non-crystalline Si-Ta-Y-O-N (cation ratio Si:Ta:Y = 80:12:8, N/(N+O) = 0.25) by ML-DFT (r2SCAN) (remark: a learned potential made the glass) → formation energy -2.42 eV/atom
non-crystalline Ge–Sb–Te–Se (49 at.% Ge, 8 at.% Sb, 8 at.% Te and 35 at.% Se) by ML-r2SCAN+D3 (remark: a learned potential made the glass) → formation energy -0.05 eV/atom